Estimated by a model fitted to DFT

formula & space group & system & method & Eb for Co_i^+2 + Cu_i^+1 → (Co_i-Cu_i)^+3 (positive if bound) [eV] \\
\hline
monoclinic hafnium oxide & P21/c, No. 14 & defect pair of Cu in an interstitial position and Co in an interstitial position & surrogate HSE06 & -0.13 \\